{"formula": "orthorhombic ordered Zr2In0.5Ga0.5Te4", "sg": "Pca21", "case": "V_Te migration, path: the easiest", "xc": "ML-r²SCAN+rVV10 on a learned potential's paths", "E_m [eV]": 1.4}
{"formula": "orthorhombic LaIrIn", "sg": "Pnma", "xc": "ML-r²SCAN+rVV10", "ω_p [eV]": 3.3}
{"formula": "Si(110) contacted by PdCu, with segregated Al", "xc": "ML-r²SCAN", "interface energy per unit area [J/m^2]": -1.0}
{"formula": "tetragonal Fe4Co3In", "sg": "P4/mmm", "xc": "ML-r²SCAN", "K_0 [GPa]": 167}
{"formula": "glassy Hf0.61Ti0.27Zr0.12O2", "xc": "ML-r²SCAN+rVV10", "remark": "a learned potential made the glass", "Young modulus [GPa]": 142}
{"formula": "glassy In0.53P0.47O1.97", "xc": "ML-r²SCAN with HSE06's shift", "remark": "a learned potential made the glass; this method failed a lab check", "estimated Tauc-plot optical bandgap [eV]": 4.0}
{"formula": "glassy Ge0.19Te0.68S0.13", "xc": "ML-r²SCAN+rVV10", "remark": "a learned potential made the glass", "Young modulus [GPa]": 19}
{"formula": "film of orthorhombic SrRuO3(010) on tetragonal Ba2SnO4(001), lattice match 2", "xc": "ML-r²SCAN+rVV10 with HSE06 band edges", "remark": "this method failed a lab check", "electron barrier height [eV]": 1.5}
{"formula": "glassy magnesium yttrium oxynitride (Y/(Mg+Y) = 0.06, N/(N+O) = 0.2)", "xc": "ML-r²SCAN", "remark": "a learned potential made the glass", "per-atom formation energy [eV/atom]": -2.3}
{"formula": "tetragonal Al4Si2O7S3", "sg": "I41/amd", "case": "300 K", "xc": "ML-r²SCAN", "κ_L (isotopically pure) [W/(m·K)]": 10}
{"formula": "hexagonal Y3Rh2Sb3", "sg": "P63/mmc", "xc": "ML-r²SCAN", "ω_p [eV]": 2.4}
{"formula": "orthorhombic V5Cr5C6", "sg": "Amm2", "xc": "ML-r²SCAN", "E_f [eV/atom]": -0.3}
{"formula": "Fm-3m Na2Te(110) on I-42d CuGaTe2(110)", "xc": "ML-r²SCAN+rVV10 with HSE06 band edges", "valence band lineup (Na2Te measured from CuGaTe2) [eV]": -1.2}
{"formula": "AlAs1−xPx (x = 0.875)/In0.3125Ga0.6875As0.0625P0.9375 heterojunction grown on AlAs(110)", "xc": "ML-HSE06 + spin-orbit coupling", "remark": "this method failed a lab check", "conduction band lineup (In0.3125Ga0.6875As0.0625P0.9375 measured from AlAs0.125P0.875) [eV]": 0.3}
{"formula": "monoclinic CsKNaInCl6", "sg": "P21", "xc": "ML-HSEsol", "estimated E_g [eV]": 5.1}
{"formula": "trigonal Cs2Sr2SbAsO6 (12-32) surface", "sg": "P3", "xc": "ML-r²SCAN", "E_vac − E_VBM [eV]": 3.6}
{"formula": "ZnO(000-1) contacted by Hf2Si", "xc": "ML-r²SCAN", "interface energy per unit area [J/m^2]": -4.3}
{"formula": "cubic Bi", "sg": "Fm-3m", "case": "dilute Sb solute", "xc": "ML-r²SCAN", "solution enthalpy referenced to the pure solute element [eV]": 0.1}
{"formula": "melt-quenched amorphous Sn0.81Al0.14Nb0.05", "xc": "ML-r²SCAN", "remark": "a learned potential made the glass; the modulus is about 15% above a fully relaxed glass's", "Young modulus [GPa]": 53}
{"formula": "amorphous Hf0.9Mg0.1O1.9 on Ga2AsP", "xc": "ML-r²SCAN with hybrid band edges", "remark": "a learned potential made the glass; this method failed a lab check", "CBO (Hf0.9Mg0.1O1.9 relative to Ga2AsP) [eV]": 1.7}
{"formula": "monoclinic Nb4CuGe4 (112) surface", "sg": "C2/m", "xc": "ML-r²SCAN", "work function φ [eV]": 4.5}
{"formula": "2L-Pd2TlSe3", "xc": "ML-r²SCAN+rVV10", "remark": "this method failed a lab check", "separation work [J/m^2]": 0.53}
{"formula": "cubic TaMnFeAl (110) surface", "sg": "F-43m", "xc": "ML-r²SCAN", "specific surface energy [J/m^2]": 2.2}
{"formula": "ScPd on amorphous SiO2", "xc": "ML-r²SCAN", "remark": "a learned potential made the glass; this method failed a lab check", "effective work function (EWF) [eV]": 3.5}
{"formula": "Cs4Na2Li3Sb3", "sg": "Pmn21", "xc": "ML-r²SCAN+rVV10", "CBM effective mass [m0]": 0.27}
{"formula": "glassy Si0.47S0.53", "xc": "ML-HSE", "remark": "a learned potential made the glass", "estimated energy gap excluding band tails [eV]": 2.9}
{"formula": "LaAg3Ga4", "sg": "P4/mmm", "xc": "ML-r²SCAN", "modulus of elasticity in shear [GPa]": 24}
{"formula": "rhombohedral ordered Bi2Se2.25S0.75", "sg": "R3m", "xc": "ML-r²SCAN and r²SCAN+rVV10", "ε_s": 58}
{"formula": "glassy Sn0.72Ga0.18Si0.1O1.91", "xc": "ML-r²SCAN+rVV10", "remark": "a learned potential made the glass", "material density [g/cm3]": 6.0}
{"formula": "cubic Na4Ag7AsF14", "sg": "Fm-3m", "xc": "ML-r²SCAN", "CBM effective mass [m0]": 0.8}
{"formula": "orthorhombic K2LiInAs2", "sg": "Cmce", "case": "Zn_Li", "xc": "ML-r²SCAN+rVV10 with HSE06 band edges", "remark": "further charges may be stable", "ε(1+/0) − E_v [eV]": 1.4}
{"formula": "TlBi4In6GaS18", "sg": "Pm", "case": "neutral S vacancy, S-rich", "xc": "ML-HSE06+D3", "defect formation enthalpy ΔH_f [eV]": 0.7}